Estimates, from a fitted model

For each compound: ML-estimated energy gap [eV]; ML-estimated high-frequency permittivity; ML-estimated bulk modulus K [GPa]; ML-estimated formation energy [eV/at.]
Ba2MnGe2O7 = 3.64 3.00 81 -2.53
Ba0.62Sr2.38MgNb2O9 = 3.82 4.24 138 -3.22
Li2Cd3(SO3)4 [P-1, no. 2] = 4.94 2.97 39.1 -1.59
GaSbH9C2.85Hf0.15Cl3 [Pnma, no. 62] = 3.86 2.98 8.8 -0.33
Tl2Hg2.7Cd0.3Te4 = 0.85 12.8 25.0 -0.24
FeGa2.91Al0.09 [P42/mnm, no. 136] = 0.41 21.1 98 -0.22
Ge2IN = 1.67 8.2 35.1 -0.06
N0.94P0.06 = 5.63 2.18 4.64 0.52
Cd0.14Zn0.86Se = 2.46 6.0 62 -0.84
KNa0.5TaAg1.5Se4 = 2.02 5.2 17.2 -0.81
Pb(LaO2)2 = 3.47 4.89 64 -2.94
Sr0.03Ba0.97Y2NiO5 = 2.30 4.24 132 -3.10
Ag4SnSe4 = 1.06 9.1 35.6 -0.24
Ge4NaIn5Se12 = 1.64 8.7 33.4 -0.52
Si4Pb2O9F2 = 5.01 3.10 75 -2.78
Ag0.75Li0.25GaO2 = 2.83 4.23 132 -1.64
RbCsPdI6 [Pnma, no. 62] = 1.07 5.8 12.2 -0.88
W1.4Te0.6SO7 = 3.17 4.07 37.7 -1.69
GaAs0.99Bi0.01 = 1.29 11.3 74 -0.40
In0.99Ga0.01CuSe2 = 1.02 7.9 56 -0.52
MnTl2Sn3S8 = 1.62 6.8 30.7 -0.58
Sr0.05Ba1.95MgMoO6 = 2.69 4.50 131 -2.91
Cs3Bi0.44Sb1.56Br9 = 2.43 4.42 13.3 -1.31
KDyTe4 = 0.92 9.3 30.2 -1.04